Estimated by a model fitted to DFT

Na(111) [Im-3m] covered by WSi2(110) [I4/mmm] by ML-r²SCAN+rVV10 → work of separation 1.36 J/m²
Mg2NF(001) [I4_1/amd] covered by Fe(100) [Im-3m] by ML-r²SCAN+rVV10 (remark: this method failed a lab check: work of separation) → work of separation 2.32 J/m²
Sr(111) on top of Mo2C(101) (ζ-Fe2N structure) by ML-r²SCAN+rVV10 (remark: this method has passed no lab check, and failed one on pairs that react) → work of separation 2.16 J/m²
Pa(110) [I4/mmm] covered by WSi2(101) [I4/mmm] by ML-r²SCAN+rVV10 → work of separation 3.73 J/m²
Cu2ZnSnS4(001) [I-4] covered by VNi3(001) [I4/mmm] by ML-r²SCAN+rVV10 (remark: this method failed a lab check: work of separation) → work of separation 2.86 J/m²
NbAs2(20-1) [C2/m] covered by TaGe2(10-10) [P6_222] by ML-r²SCAN+rVV10 → work of separation 2.29 J/m²
YSi(111) [Cmcm] covered by WSi2(101) [I4/mmm] by ML-r²SCAN+rVV10 → work of separation 2.34 J/m²
CaSnO3(010) [Pnma] covered by W(100) [Pm-3n] by ML-r²SCAN+rVV10 (remark: this method failed a lab check: work of separation) → work of separation 3.17 J/m²
Zr3GeO8(001) [I-42m] covered by W(100) [Im-3m] by ML-r²SCAN+rVV10 (remark: this method failed a lab check: work of separation) → work of separation 3.07 J/m²
MgS(100) [Fm-3m] covered by BaSnF6(10-10) [R-3] by ML-r²SCAN+rVV10 → work of separation 0.68 J/m²
Ni3Se2(10-11) [R32] covered by NbIr3(110) [Pm-3m] by ML-r²SCAN+rVV10 → work of separation 2.8 J/m²
P6/mmm TiB2(10-12) on Pm-3m TmMg(100) by ML-r²SCAN+rVV10 → work of separation 3.64 J/m²
CuInSe2(101) [I-42d] covered by YSi2(11-20) [P6/mmm] by ML-r²SCAN+rVV10 (remark: this method failed a lab check: work of separation) → work of separation 0.84 J/m²
Fddd TiGe2(111) on Fm-3m Cu(111) by ML-r²SCAN+rVV10 → work of separation 2.36 J/m²
Ca2PI(10-14) [R-3m] covered by Nb3Au(110) [Pm-3n] by ML-r²SCAN+rVV10 (remark: this method failed a lab check: work of separation) → work of separation 1.49 J/m²
B(01-12) [R-3m] covered by HfN(100) [Fm-3m] by ML-r²SCAN+rVV10 (remark: this method failed a lab check: work of separation) → work of separation 3.02 J/m²
TmIn3(110) [Pm-3m] covered by CoSi(110) [P2_13] by ML-r²SCAN+rVV10 → work of separation 2.69 J/m²
P63/mcm Sc5Ge3(0001) on R-3m YOF(01-12) by ML-r²SCAN+rVV10 (remark: this method failed a lab check: work of separation) → work of separation 1.45 J/m²
Mo(110) on top of Li2O(110) (antifluorite structure) by ML-r²SCAN+rVV10 (remark: this method failed a lab check: a work of adhesion's change between two substrates) → work of separation 1.57 J/m²
Ba3Nb2O8(0001) [R-3m] covered by GdNbO4(110) [C2/c] by ML-r²SCAN+rVV10 → work of separation 1 J/m²
BaCu2Se2(001) [Pnma] covered by Pt(111) [Fm-3m] by ML-r²SCAN+rVV10 (remark: this method failed a lab check: work of separation) → work of separation 2.35 J/m²
K2PdCl4(100) [P4/mmm] covered by Pt(110) [Fm-3m] by ML-r²SCAN+rVV10 (remark: this method failed a lab check: work of separation) → work of separation 0.87 J/m²
AcOCl(001) [P4/nmm] covered by ScSb(100) [Fm-3m] by ML-r²SCAN+rVV10 (remark: this method failed a lab check: work of separation) → work of separation 0.9 J/m²
SrSi6N8(100) [Imm2] covered by ThP(100) [Fm-3m] by ML-r²SCAN+rVV10 (remark: this method failed a lab check: work of separation) → work of separation 1.64 J/m²